Task: estimate the ML-HSE06 result for Fr3I4Br2Cl16F8 (R-3m).
Answer: predicted Eg 0.4 eV

Q: What does ML-r2SCAN give for Zr4Ti6Ni7Mo2 (No. 227)?
A: The bulk resistivity at room temperature is 162 μΩ cm.

Q: What does ML-r2SCAN give for Ca4Rh21C7O17 (C2/c)?
A: The bulk resistivity at room temperature is 56 μΩ cm.

Task: estimate the ML-r2SCAN+rVV10 with HSE06 band edges result for monolayer PtS2 on ZrSiS (remark: this method failed a lab check).
Answer: Ec − EF at the interface 0.7 eV